rhombohedral Rb2YGaCl6 in R-3 | ML-r²SCAN+rVV10 | modulus of rigidity 8.2 GPa
monoclinic MoPO4 in C2/c | ML-PBEsol | modulus of rigidity 54 GPa
NbTi15N16 in Im-3m | ML-r2SCAN | modulus of rigidity 197 GPa
triclinic Co6OF11 in P1 | ML-r²SCAN+U | modulus of rigidity 35.8 GPa
tetragonal UCu4Al8 in I4/mmm | ML-r2SCAN | modulus of rigidity 75 GPa
orthorhombic Ni5Hf in Cmmm | ML-r2SCAN | modulus of rigidity 89 GPa
tetragonal Ca9Mn2CuO12 in P-42m | ML-r2SCAN | modulus of rigidity 72 GPa
monoclinic PdHfO4 in P2/c | ML-r2SCAN | modulus of rigidity 79 GPa
GaGeO3 in P-31m | ML-r2SCAN | modulus of rigidity 63 GPa
orthorhombic Gd4Lu4Zr5O22 in Amm2 | ML-r2SCAN | modulus of rigidity 81 GPa
La11In12Si3Ni4Pd15 in P4/mmm | ML-r2SCAN | modulus of rigidity 30.6 GPa
Sr3Hf2Zr2O2 in P213 | ML-r²SCAN+rVV10 | modulus of rigidity 37.4 GPa
triclinic Zr8TiMn3CrN13 in P1 | ML-r2SCAN | modulus of rigidity 135 GPa
Y12Ir6Si in Im-3 | ML-r2SCAN | modulus of rigidity 30.5 GPa
tetragonal HfGaSb in P4/nmm | ML-r2SCAN | modulus of rigidity 51 GPa
orthorhombic dihafnium selenide in Pnnm | ML-r2SCAN | modulus of rigidity 71 GPa
Zr6CoO11 in P21/c | ML-r2SCAN | modulus of rigidity 78 GPa
Ti10CuSb5 in R3m | ML-r2SCAN | modulus of rigidity 64 GPa
orthorhombic Mg3Mn2N4 in Pmmn | ML-r2SCAN | modulus of rigidity 79 GPa
monoclinic Al3Ni3Te8Pt7Rh3 in C2/m | ML-r²SCAN+rVV10 | modulus of rigidity 40.2 GPa
Cs10Sn2AsP8 in P21 | ML-r2SCAN | modulus of rigidity 7.2 GPa
rhombohedral TiV3S4 in R-3m | ML-r2SCAN | modulus of rigidity 70 GPa
tetragonal Rb2CdSnO4 in I-4 | ML-r2SCAN | modulus of rigidity 14.0 GPa
Mn3Co2SiN in Fd-3m | ML-PBEsol | modulus of rigidity 134 GPa